Estimated by a model fitted to DFT

AlN, O substituting N and migrating via a N vacancy, q = 0, wurtzite by ML-predicted r2SCAN → migration barrier 4.95 eV
wurtzite GaN, interstitially diffusing Mn, q = +3 by surrogate r2SCAN → energy barrier for diffusion (excluding formation) 1.23 eV
bixbyite In2O3, H interstitial in charge state +1 by ML-estimated HSE06 → activation energy for migration 0.96 eV
cuprite Cu2O, +3 state of Cr_i by ML-estimated r2SCAN → kinetic barrier to long-range diffusion 0.65 eV
SnO2 (P42/mnm), interstitial Ta atoms in the +4 charge state, rutile by estimated r2SCAN → migration barrier 1.33 eV
YOF (R-3m), +1 state of interstitial Na atoms, rhombohedral by surrogate HSE06 → hopping barrier for long-range diffusion 1.7 eV
SiC, Co_Si–V_Si complex, q = +1, 3C by surrogate r2SCAN → diffusion barrier 4.71 eV
bixbyite Sc2O3, substitutional Be on the Sc sublattice diffusing with a Sc vacancy [-4] by ML-estimated HSE06 → migration barrier 1.93 eV
fcc Au, P on the Au site paired with a Au vacancy by ML-estimated r2SCAN → energy barrier for diffusion (excluding formation) 0.19 eV
fcc Ag, Zr_Ag with a neighbouring V_Ag by ML-estimated r2SCAN → rate-limiting migration barrier 0.7 eV
ZnSe (F-43m), manganese migration by the interstitial mechanism, zinc-blende, charge +1 by surrogate r2SCAN → kinetic barrier to long-range diffusion 0.5 eV
LiTaO3 (R3c), Co interstitial in charge state +2, rhombohedral by ML-HSE06 → diffusion barrier 1.55 eV
zinc-blende ZnTe, Br atom at an interstitial site, q = -1 by surrogate HSE06 → activation energy for migration 0.92 eV
Ta (Im-3m), F in interstitial configuration, bcc by ML-estimated r2SCAN → kinetic barrier to long-range diffusion 0.79 eV
TiSi2 (Fddd), Au on the Ti site paired with a Ti vacancy, C54 by ML-estimated r2SCAN → long-range migration barrier 4.55 eV
Si, Sb_i in the 0 charge state, diamond-cubic by ML-predicted r2SCAN → migration enthalpy 0.83 eV
zinc-blende CdTe, interstitial Ta, q = +1 by surrogate r2SCAN → kinetic barrier to long-range diffusion 1.01 eV
Y3Al5O12, B atom at an interstitial site with charge +1, garnet by surrogate HSE06 → activation energy for migration 1.25 eV
GaSb (F-43m), diffusing O interstitials, q = -2, zinc-blende by estimated r2SCAN → diffusion barrier 1.6 eV
BAs, +2 state of Ta atom at an interstitial site, zinc-blende by surrogate r2SCAN → energy barrier for diffusion (excluding formation) 2.8 eV
diamond-cubic C, vacancy-mediated vanadium diffusion on the C sublattice, q=-1 by ML-predicted r²SCAN → migration barrier 7.09 eV
ZrSiO4 (I41/amd), interstitial In atom with charge +1, zircon-type by estimated r2SCAN → hopping barrier for long-range diffusion 0.16 eV
BN (P63/mmc), interstitial Sr diffusion, hexagonal, charge +2 by ML-predicted r2SCAN → migration barrier 0.48 eV
ZnS (F-43m), mobile interstitial Ru in charge state +4, zinc-blende by surrogate HSE06 → activation energy for migration 1.66 eV